These calculated values have been blurred a little, so none is exact.

Result for a C-for-N substitution in sinoite (disilicon dinitride oxide), approximate HSE06 hybrid DFT level, ε(+1/0) − E_v: 0.2 eV.
We report the approximate HSE06 hybrid DFT segregation energy E_seg from the GaN interior for Se in place of N at the interface of AlN on GaN(0001) (2.85×10¹⁴ per cm²) as 0.02 eV.
For the Gibbs free energy of grain boundary segregation of Cl in the Ti matrix (T = 800 K), approximate r2SCAN meta-GGA yields about -0.35 eV.
Approximate HSE06 hybrid DFT | C on O's site next to W on Hf's site in HfZrO4 (Pc, an ordered alloy) | metastable ε(-2/-3) − E_v | 4.93 eV
Q: What is the approximate HSE06 hybrid DFT E_c − ε(-3/-4) for a vacancy of Si next to interstitial O in beta-Si3N4 (P63/m) (remark: v_Si–O_i(-4) may not be converged; v_Si–O_i can rearrange into a lower defect)? A: about 2.5 eV.
Turning to a-Ti0.62(Si,Ge)0.38/Si0.5Ge0.5 contact sample #1 with Si-site P (plane 1, site #3, neighbors 2 × Ti, 1 × Ge, 2 × Si), the approximate r2SCAN (VASP, relaxed, cells: 2) segregation energy E_seg from the bulk amounts to about -1.30 eV.
Turning to the Si/amorphous Ti0.50Si0.50 interface (sample 23) with Al in place of Si at site 1 of layer 1 (neighboring atoms: 1 Ti and 4 Si), the approximate HSE06 + SOC segregation energy E_seg from the bulk amounts to -0.9 eV.
The entry for the 2D heterostructure MoTe2/InSe (remark: this method failed a lab check: barrier for holes) records the approximate r2SCAN+rVV10 with HSE06 band edges valence band lineup (InSe measured from MoTe2) as -0.80 eV.
Within approximate r2SCAN+rVV10, the work of separation W_sep for BaHCl(001) covered by Ti5Si4(001) (remark: this method failed a lab check: work of separation) comes to 0.3 J/m².
System: Si migration by the vacancy mechanism in GaAs (F-43m, zinc-blende, on Ga's site, paired with a vacancy of Ga, charge -2); functional: approximate HSE06 hybrid DFT; migration energy (E_m) for three-dimensional transport: 2.49 eV.
When vacancy-assisted diffusion of substitutional C on N sites in wurtzite aluminium nitride (neutral) is treated with approximate r2SCAN meta-GGA, the maximum E_saddle among steps that move the dopant is about 5.27 eV.
The binding energy E_b (neutral defects, positive means attraction) obtained with approximate HSE06 hybrid DFT for a Si-on-N antisite defect complexed with a Ti-for-Si substitution in beta-trisilicon tetranitride is about 1.54 eV.
We report the approximate r2SCAN+rVV10 with HSE06 band edges valence band lineup (CaCd2As2 measured from CuAlS2) for CaCd2As2(0001) grown on CuAlS2(110) as about 1.29 eV.
What does approximate r2SCAN (VASP, relaxed) give for the segregation energy E_seg from the bulk of Se for Si in plane 2 (site 3, with 2 Ge and 2 Si as neighbours) at a contact of amorphous Ti0.50(Si,Ge)0.50 on Si0.5Ge0.5, wide sample 6? about -1.0 eV.
The approximate r2SCAN meta-GGA result for the migration energy (E_m) for three-dimensional transport of Sn migration by the vacancy mechanism in W (Im-3m, bcc, on W's site, paired with a vacancy of W) is 2.17 eV.
What does approximate HSE06 (Ansatz, on a learned potential's structure, coarse mesh) give for the segregation energy per defect of a (10-15) grain boundary in ruthenium with sulfur occupying interstitial position 2? -2.54 eV.
